{"formula": "P4/nmm PrOBr(001) on Cmcm InAgO2(010)", "xc": "ML-r²SCAN+rVV10", "remark": "this method failed a lab check", "work of separation [J/m2]": 0.38}
{"formula": "Ni7GeO16", "sg": "#164", "xc": "ML-r²SCAN+U and HSE06", "ε(0)": 11.0}
{"formula": "FeSi4As4", "sg": "#1", "case": "substitutional selenium impurity at the arsenic site (Se_As)", "xc": "ML-HSE06", "remark": "further charges may be stable", "(0/1+) defect level above the top of the valence band [eV]": 1.69}
{"formula": "Fm-3m CaO(100) with a P2_1/m ZrSe3(001) overlayer", "xc": "ML-r²SCAN+rVV10", "remark": "this method failed a lab check", "work of separation [J/m2]": 0.39}
{"formula": "V2In3", "sg": "#43", "xc": "ML-r2SCAN", "predicted E_gap [eV]": 0.00}
{"formula": "single-layer phosphorene on a Sb(01-12) electrode", "xc": "ML-r²SCAN+rVV10 with HSE06 band edges", "remark": "this method failed a lab check", "electron barrier height [eV]": 0.50}
{"formula": "TiRuIr6(211)", "sg": "#225", "xc": "ML-RPBE", "ΔE_C (RPBE) [eV]": 1.31}
{"formula": "a-C70Si17H10N3 (2.579 g/cc)", "xc": "ML-r²SCAN+rVV10", "remark": "a learned potential made the glass", "Young's modulus [GPa]": 257}